Surrogate-model predictions

α-Al2O3, first-neighbour pair formed by N occupying one O site and the In-on-Al substitution
functional: ML-predicted HSE06
remark: shallow levels aren't counted
energy of the +4/+3 transition above the valence band top: 0.29 eV

diamond cubic Si (space group Fd-3m), single Sb atom replacing Si with a single Fe interstitial as its nearest neighbour
functional: ML-predicted HSE06
equilibrium binding energy at the valence band's top: -0.4 eV

La2O3 (space group P-3m1), Ba migration by the vacancy mechanism, hexagonal, on La's site, paired with a vacancy of La, charge -4
functional: ML-predicted r2SCAN
diffusion barrier: 2 eV

hafnon, HfSiO4, phosphorus replacing a silicon atom beside copper at a hafnium site
functional: surrogate HSE06
binding energy of the 0 complex: 0.79 eV